Machine-learning estimates for known or invented materials (not calculations).

We ran ML-r2SCAN with HSE06 band edges on V_K in KNdTi2O6 (Fm-3m) (optimal growth conditions for forming the defect) (remark: further charges may be stable) and found that its E_form (EF at midgap) is 0.53 eV.

When interstitial H in CuAlSnSe4 (I-4) (in the growth that favours it most) is calculated with ML-r2SCAN+rVV10 with HSE06 band edges (remark: further charges may be stable), the E_form (EF at midgap) is 1.46 eV.

We ran ML-r2SCAN+rVV10 with HSE06 band edges on V_S in Ga2Se2S (I4_1md) (optimal growth conditions for forming the defect) (remark: further charges may be stable) and found that its E_form (EF at midgap) is 1.56 eV.

When V_Ba in BaS2 (Cmce) (optimal growth conditions for forming the defect) is calculated with ML-r2SCAN+rVV10 with HSE06 band edges (remark: further charges may be stable), the E_form (EF at midgap) is 1.22 eV.

When Sb_Mn in NaMnSbO5 (C2/c) (optimal growth conditions for forming the defect) is calculated with ML-r2SCAN with HSE06 band edges (remark: further charges may be stable), the E_form (EF at midgap) is -0.55 eV.

When interstitial H in CaSc2Te4 (P2/m) is calculated with an ML model of the study of a defect (r2SCAN+rVV10, against HSE06's band edges) (remark: further charges may be stable), the defect formation enthalpy at mid-gap EF under the growth conditions most favourable to the defect is 1.67 eV.

We ran ML-r2SCAN with HSE06 band edges on Si on B's site in YBO2Se (Cmc21) (in the growth that favours it most) (remark: further charges may be stable) and found that its E_form (EF at midgap) is 2.44 eV.

We ran ML-r2SCAN+rVV10 with HSE06 band edges on Se_Te in ScSiTe3 (P-31m) (optimal growth conditions for forming the defect) (remark: further charges may be stable) and found that its E_form (EF at midgap) is 0.15 eV.

When H_i in Lu6MoO12 (R-3) (optimal growth conditions for forming the defect) is calculated with ML-r2SCAN with HSE06 band edges (remark: further charges may be stable), the E_form (EF at midgap) is -0.12 eV.

We ran ML-r2SCAN with HSE06 band edges on N_S in Er2HfS5 (Pnma) (optimal growth conditions for forming the defect) (remark: further charges may be stable) and found that its E_form (EF at midgap) is 1.70 eV.

When Mg_i in SrMg(CO3)2 (P321) (optimal growth conditions for forming the defect) is calculated with ML-r2SCAN with HSE06 band edges (remark: further charges may be stable), the E_form (EF at midgap) is 4.07 eV.

When Cl_i in Er3NiGaS7 (P6_3) (optimal growth conditions for forming the defect) is calculated with ML-r2SCAN+rVV10 with HSE06 band edges (remark: further charges may be stable), the E_form (EF at midgap) is 2.65 eV.